Machine-learning estimates, not calculations

[ML-HSE] 2H-tungsten diselenide (space group P63/mmc), nitrogen-zinc pair (N_Se–Zn_W): binding energy (positive if they attract) (N_Se(0) + Zn_W(0) → N_Se–Zn_W(0)) = 0.16 eV